Surrogate-model predictions

Compound, Theory, Remark, Interface separation energy [J/m^2]
orthorhombic Ag2SO4(001) with a TaN(11-20) (P-6m2) overlayer, surrogate r2SCAN+rVV10, this method failed a lab check: work of separation, 2.35
R-3m NaScO2(10-14) on I-42d AgGaS2(110), surrogate r2SCAN+rVV10, -, 0.37
rhombohedral Bi2Te2S(0001) with a tetragonal Pd4S(001) overlayer, surrogate r2SCAN+rVV10, this method failed a lab check: work of separation, 1.45
hexagonal Tc(0001) with a trigonal TiTe2(0001) overlayer, surrogate r2SCAN+rVV10, -, 1.7